ML-PBEsol gives the (001) surface of La4Sn2P (C2/m) a surface energy σ of 0.79 J/m^2.
ML-r2SCAN predicts that a dilute Ga solute in Sn (I41/amd) has an enthalpy of solution from the pure element of 0.26 eV.
ML-r2SCAN and HSE06 gives Sn₃Te₆O₁₃F₁₃ (#15) an ε(0) of 13.4.
ML-r2SCAN gives CdMoTe₂ (#8) a K0 of 35.3 GPa.
ML-r2SCAN predicts that a dilute Ru solute in Ca (Im-3m) has an enthalpy of solution from the pure element of 0.87 eV.
ML-r2SCAN on a learned potential's paths gives N diffusing interstitially in Al₄B₃N (#221) (path: the easiest) a migration energy of 1.37 eV.
ML-r2SCAN gives ZrSi on β-Ga₂O₃(010) a γ_int of -0.55 J/m^2.
ML-r2SCAN+rVV10 predicts that Ba₄SeS₃ (#12) has a direction-averaged phonon thermal conductivity of the isotopically pure crystal at 300 K from the Boltzmann transport equation with r2SCAN of 4.9 W/(m·K).
ML-HSE06 gives PbHo₂Se₄ (#96) (remark: 4f levels left out) an estimated E_gap of 2.40 eV.
ML-r2SCAN predicts that LaMg on top of a-Al₂O₃ (remark: a learned potential made the glass; this method failed a lab check) has an effective work function of 3.38 eV.
ML-r2SCAN with HSE06 band edges predicts that Al substituting for Zr in SrZrO₃ (SZO) (#55) (in the growth that favours it most) (remark: further charges may be stable) has a defect formation energy with EF halfway between the VBM and CBM of 0.31 eV.
ML-r2SCAN+rVV10 with HSE06 band edges predicts that the AgCuS(100)/Pr₂O₂Te(101) interface (remark: 4f levels left out) has a ΔEv (AgCuS relative to Pr₂O₂Te) of -0.10 eV.
ML-PBEsol predicts that BaYAl2Cu2Ni14 (Pmmm) has a shear elastic modulus of 68 GPa.
ML-r2SCAN+rVV10 with HSE06 band edges predicts that CuAl(001) on top of NiCl₂(0001) (remark: this method failed a lab check) has a Schottky barrier to the conduction band of 1.17 eV.
ML-r2SCAN predicts that Y and Ir on each other's sites in Y2Ni3IrP4 (P-4m2) (charge: 0) has a formation energy of a close antisite pair of 3.88 eV.
ML-HSE06 predicts that a (311) slab of magnesioferrite (magnesium ferrite) (from the bulk band edges) has an ionization potential of 6.90 eV.